Surrogate-model predictions

At the ML-predicted HSE06 level, a nearest-neighbor pair of a missing Ge atom and Zn in place of one Ge atom in germanium shows a binding energy for Zn_Ge(-2) + v_Ge(0) + 2 h⁺ → Zn_Ge–v_Ge(0) of 1.34 eV.

According to ML-predicted HSE06, the Zn-on-Al substitution immediately neighbouring Zn at a site normally held by Al in wurtzite AlN has a binding energy of the complex formed via Zn_Al(-1) + Zn_Al(-1) → Zn_Al–Zn_Al(-2) of -0.6 eV.

According to ML-predicted HSE06, a nearest-neighbor pair of interstitial C and a Sr atom occupying a Ga site in β-Ga2O3 has a pair binding energy (Sr_Ga(0) + C_i(+2) → Sr_Ga–C_i(+2)) of 0.61 eV.

At the surrogate HSE level, the complex formed by the vanadium interstitial and As on the N site in Ga1 N1 shows a binding energy (positive if they attract) (between neutral defects) of 0.45 eV.

At the ML-predicted HSE06 level, the F_O-K_Si complex in zircon-type HfSiO4 shows a Fermi-level-dependent binding energy at the valence band's top of 0.94 eV.

According to ML-predicted DFT-HSE06, a vanadium-on-Si substitution neighboring a Ca-on-Ge substitution in zincblende Si0.5Ge0.5 (an ordered alloy) has an association energy (isolated defects minus complex) for neutral pair from neutral constituents of 0.95 eV.

According to surrogate HSE06, the B_Si-Nb_C complex in 4H-SiC has a Fermi-level-dependent binding energy at the conduction band's bottom of 1.25 eV.

According to ML-estimated HSE06, substitutional Ag on the Zr site in the first coordination shell of the Nb_Zr substitutional defect in monoclinic ZrO2 has a charge-conserving binding energy for Ag_Zr(-3) + Nb_Zr(0) → Ag_Zr–Nb_Zr(-3) of 0.18 eV.

According to ML-HSE06, Pd at a site normally held by Si with a single C atom replacing Si as its nearest neighbour in silicon has a E_B (neutral) of 0.62 eV.

According to ML-estimated HSE06, silicon at a cerium site next to a Co_i interstitial in fluorite CeO2 has a pair binding energy (Si_Ce(+1) + Co_i(+3) → Si_Ce–Co_i(+4)) of 0.99 eV.

According to ML-estimated HSE06, a nearest-neighbor pair of a Cr interstitial and a Ge atom occupying an In site in bixbyite In2O3 in Ia-3 has a charge-conserving binding energy for Ge_In(+1) + Cr_i(+3) → Ge_In–Cr_i(+4) of -0.71 eV.

At the surrogate HSE06 level, N at a site normally held by O immediately neighbouring substitutional Se on the O site in rutile TiO2 shows a reaction energy gain for N_O(-1) + Se_O(0) → N_O–Se_O(-1) of -0.02 eV.

At the estimated HSE06 level, substitutional Ta on the Cd sublattice paired with substitutional Ti on the Cd sublattice in zinc-blende CdTe shows a binding energy (positive if they attract) (between neutral defects) of 0.12 eV.

According to surrogate HSE06, a complex of Na on the B sublattice and Mg occupying one B site at nearest-neighbour separation in hexagonal BN has a binding energy associated with Mg_B(-1) + Na_B(-2) → Mg_B–Na_B(-3) of -0.99 eV.

At the ML-predicted HSE06 level, C replacing an O atom next to a P_Hf substitution in monoclinic HfO2 in P21/c shows a neutral-state association energy of 3.72 eV.

At the ML-estimated HSE06 level, Ag replacing a Zn atom paired with a B atom occupying a Zn site in zinc-blende ZnTe shows a pair binding energy for a Fermi level at the conduction band's bottom of 0.11 eV.

According to ML-HSE06, a B_La substitution next to a V_La vacancy in hexagonal La2O3 has a binding energy in the neutral charge state of 0.68 eV.

At the estimated HSE06 level, an extra C atom between lattice sites adjacent to the Si monovacancy in α-quartz SiO2 in P3221 shows a binding energy at E_F = the conduction band's bottom of -1.68 eV.

According to estimated HSE06, the first-neighbour pair formed by Mn occupying one Hf site and an extra C atom between lattice sites in HfZrO4 in Pc (an ordered alloy) has a binding energy of the -2 complex of 1.06 eV.

According to surrogate HSE06, the Sr_Be-V_O complex in wurtzite BeO has a charge-conserving binding energy for Sr_Be(0) + v_O(-2) → Sr_Be–v_O(-2) of 3.76 eV.

At the ML-predicted HSE06 level, the Si_Mo-Si_Mo complex in bulk 2H-MoS2 shows a binding energy at E_F = the valence band's top of 0.36 eV.

At the surrogate HSE06 level, the Ca_Al substitutional defect paired with an extra O atom between lattice sites at nearest-neighbour distance in corundum (Al2O3) shows a binding energy associated with Ca_Al(-1) + O_i(-2) → Ca_Al–O_i(-3) of -0.12 eV.

According to ML-estimated HSE06, the nearest-neighbour pair of the Te_O substitutional defect and the Fe interstitial in wurtzite ZnO in P63mc has a complex binding energy with E_F at mid-gap of 0.33 eV.

At the ML-HSE06 level, the nearest-neighbour configuration of substitutional Cd on the In site and one Te atom in place of a host P atom in zinc-blende InP in F-43m shows a binding energy with pair and constituents neutral of 1.83 eV.